Rough figures, taken from calculations and perturbed at random

With approximate HSE06, we obtain for O on N's site next to a vacancy of B in BN [F-43m] a pairing energy (E$_{F}$ = E$_{v}$ + E$_{g}$/2, energy released on pairing) of 3.46 eV.